Crystal; Method; Electron barrier [eV]
Cr(110) on TeO2(100) (paratellurite structure); ML-r²SCAN+rVV10 with HSE06 band edges; 1.84